Machine-learning estimates, not calculations

α-quartz SiO₂, C-O pair (C_O–O_Si) by ML-HSE06 (remark: shallow levels aren't counted) => (0/-1) charge transition level above the VBM 4.93 eV